Properties predicted by machine learning for possibly hypothetical materials.

compound, space group, theory, estimated bandgap energy [eV]
monoclinic Ba₂Sr₆As₃WO₁₉, "P2₁, monoclinic", ML-DD-r2SCANH, 4.3
orthorhombic Cs₂VO₃ (cesium vanadium oxide), "Cmcm, orthorhombic", ML-DFT-HSE06, 3.0
monoclinic KHf₄Ta₂N₉ (potassium hafnium tantalum nitride), "C2/m, monoclinic", ML-DFT-HSE06, 2.7
rhombohedral Ir₂RuRhF₁₂ (iridium ruthenium rhodium fluoride), "R3̄, rhombohedral", ML-DFT-HSE06, 2.1